ML-DFT-HSE06 predicts that LiCa4AlSn3Te4O24 (P312) has a predicted electronic band gap of 4.68 eV.
ML-r²SCAN+rVV10 gives TiPdSn (F4̄3m, #216) a shear elastic modulus of 54 GPa.